Properties predicted by machine learning for possibly hypothetical materials (not first-principles results):

MgPo [I4/mmm], missing magnesium atom, in the growth that favours it most; ML-r2SCAN with HSE06 band edges (remark: further charges may be stable); E$_{form}$ (E$_F$ at midgap) 0.61 eV
amorphous Si$_{0.46}$Al$_{0.31}$Y$_{0.23}$O$_{1.368}$N$_{0.241}$; ML-HSE (remark: a learned potential made the glass); estimated E$_{gap}$ (incl. tail states) 4.76 eV
NaHf$_{25}$N$_{28}$ [R$\bar{3}$m]; ML-r²SCAN; rigidity modulus 140 GPa
Cs2La2Zn2Se3S3 [P1], at 300 K; ML-r2SCAN+rVV10; monoisotopic lattice thermal conductivity 1.00 W m-1 K-1
amorphous As$_{57}$S$_{36}$Se$_7$; an ML model of a learned potential; ρ 3.55 g cm⁻³
RuTe$_2$ (100) grown on SrMg$_2$As$_2$ (10$\bar{1}$1); ML-r2SCAN+rVV10 (remark: this method failed a lab check); work per unit area to separate the interface into two free surfaces 0.62 J/m²
Ba6YSc(BO3)6 [R-3]; ML-r²SCAN (remark: without LO-TO splitting); top zone-centre optical mode 1308 cm⁻¹
amorphous SiO$_2$/HfO$_2$ stack with an oxide layer whose cations are 75% tungsten and 25% tellurium; ML-r²SCAN (remark: a learned potential made the glass; this method failed a lab check; the HfO2 is largely crystalline); V$_{th}$ shift -0.541 V
Li2Mg5S6 [P42/nmc], (001) surface, from the bulk band edges; ML-HSE; valence band maximum below the vacuum level 6.03 eV
In2Se3 [Cc], Pd on In's site; ML-HSE (remark: further charges may be stable); (0/-1) level relative to the valence band maximum 0.54 eV
CsLi6ThNb2AlSe12 [C2/c], Se vacancy, in the growth that favours it most; ML-r2SCAN with HSE06 band edges (remark: further charges may be stable); E$_{form}$ (E$_F$ at midgap) 1.58 eV
HfPt/SiO$_2$; ML-r²SCAN (remark: a learned potential made the glass; this method failed a lab check); effective work function of the metal on the dielectric 3.87 eV
Ta$_2$Si (101) on Cu$_2$CdGeTe$_4$ (001); ML-r2SCAN+rVV10 with HSE06 band edges (remark: this method failed a lab check); barrier height Φ$_{Bn}$ 0.34 eV
RuO$_2$/Si (111) stack, with interfacial Al; ML-r2SCAN with HSE06 band edges (remark: this method failed a lab check); barrier height Φ$_{Bn}$ 0.47 eV
amorphous 26.5B$_2$O$_3$–25Ta$_2$O$_5$–48.5WO$_3$ (mol%); ML-r²SCAN (remark: a learned potential made the glass); static relative permittivity ε$_r$ 10.5
β-AlIn0.5Ga0.5O3/β-Al0.25In0.5Ga1.25O3 on β-Al1.5In0.5O3(−201); an ML model of a dielectric-dependent hybrid + spin-orbit coupling (remark: this method failed a lab check); valence band lineup (first layer measured from the second layer) -0.17 eV
Ni(SCN)$_2$ [C2/m]; ML-r2SCAN+rVV10; m$_h$* 1.60 m₀
Mg5WRh6 [Immm]; ML-r²SCAN; rigidity modulus 75 GPa
In$_{0.4375}$Ga$_{0.5625}$P$_{0.4375}$Sb$_{0.5625}$/In$_{0.25}$Al$_{0.625}$Ga$_{0.125}$As$_{0.3125}$Sb$_{0.6875}$ heterojunction grown on InP$_{0.875}$Sb$_{0.125}$(001); ML-HSE06 + spin-orbit coupling (remark: this method failed a lab check); valence band lineup (first layer measured from the second layer) 0.01 eV
Ba$_3$Ca/SiO$_2$; ML-r²SCAN (remark: a learned potential made the glass; this method failed a lab check); effective work function of the metal on the dielectric 2.84 eV
Li2Ni(PO4)F [Pnma], (011) surface, from the bulk band edges; ML-r2SCAN+U; valence band maximum below the vacuum level 6.33 eV
crystalline Ir$_3$W/HfSiO$_4$; ML-r²SCAN (remark: a learned potential made the glass); rigid work of separation 1.34 J/m²
C$_4$H$_2$N$_2$O$_2$STl$_2$ [P2$_1$/c]; ML-r2SCAN+rVV10; m$_h$* 3.02 m₀
CrFe$_{14}$Ir [Cmmm]; ML-r²SCAN; plasma energy 4.21 eV
Rh/AlGaN$_2$ (0001) stack; ML-r²SCAN; specific interface energy γ$_i$ 1.04 J/m²
WMoS$_6$ [Pmn2$_1$]; ML-r2SCAN+U+rVV10; K$_0$ 37.3 GPa
Ge$_{0.90625}$Si$_{0.09375}$/In$_{0.125}$Al$_{0.0625}$Ga$_{0.8125}$As$_{0.6875}$Sb$_{0.3125}$ heterojunction grown on InP(001); ML-HSE06 + spin-orbit coupling (remark: this method failed a lab check); conduction band lineup (second layer measured from the first layer) 0.13 eV
Zr$_2$Rh/ZnO (0001) stack; ML-r2SCAN with HSE06 band edges (remark: this method failed a lab check); barrier height Φ$_{Bn}$ -0.33 eV
CeMnPtS$_2$O$_2$ [P4/nmm]; ML-r2SCAN+U; estimated band-gap energy 0.00 eV
ScWO$_5$ [C2/c]; ML-r2SCAN+U; rigidity modulus 28.8 GPa
hexagonal MoTe$_2$ (0001) covered by ZnSe (111)A, fit 2; ML-r2SCAN+rVV10 with HSE06 band edges; valence band lineup (film measured from the substrate) 0.02 eV
MgGeP$_2$ (100) covered by Cu$_2$O (110); ML-r2SCAN+rVV10 with HSE06 band edges; valence band lineup (film measured from the substrate) -0.13 eV